Machine-learning estimates, not calculations

ML-predicted r²SCAN+rVV10 run on Ibam Ba2ZnAs2(110) on C2/c BiO2(111) finished: work of interfacial separation = 1.69 J m-2
ML-predicted r²SCAN+rVV10 run on Pca21 HfO2(100) on Fm-3m Rb2PtCl6(100) finished: work of interfacial separation = 0.3 J m-2
ML-predicted r²SCAN+rVV10 run on I4/mcm W2B(001) on P42/mnm RuO2(101) finished: work of interfacial separation = 5.08 J m-2
ML-predicted r²SCAN+rVV10 run on hexagonal ZrNi₃ (0001) grown on cubic LaH₂ (111) finished: work of interfacial separation = 2.24 J m-2